ML-r²SCAN+rVV10 gives the (113) surface of CsI2Cl5 (P-1) a surface energy of 0.17 J/m2. ML-r²SCAN with HSE06 band edges gives Na on the Np site in NpRh2Na3S6 (P-1) (remark: further charges may be stable) a transition level above valence band (+1/0) of 0.38 eV. an ML model of a learned potential predicts that glassy Sc22.8Si15.9O52.1N9.2 has a density of 3.30 g/cm³. ML-r²SCAN with HSE06 band edges predicts that AlN (0001) with a NiSb2 overlayer (remark: this method failed a lab check) has an electron barrier of 2.20 eV.